Crystal  Space group  Case  Method  Surface energy [J/m2]
CuAl3O5(10-1)  P21/m, monoclinic  -  ML-DFT (r2SCAN)  1.25
boron monophosphide (BP)  P63mc, hexagonal  (0001)-oriented surface  ML-DFT (r2SCAN)  2.53
Mg2SeS  Pnma  (210) surface  ML-DFT (r2SCAN)  0.50
GaP  P63/mmc  (11-21) surface  ML-DFT (r2SCAN)  0.40
Ga6O(110)  Cmcm, orthorhombic  -  ML-DFT (r2SCAN)  0.51
Sr3ScSn2O9(10-11)  P-3m1, trigonal  -  ML-DFT (PBEsol)  1.16
TbMoN3(010)  Pca21, orthorhombic  -  ML-DFT (r2SCAN)  1.14
Li2MgBr4(001)  Imma, orthorhombic  -  ML-r2SCAN+rVV10  0.25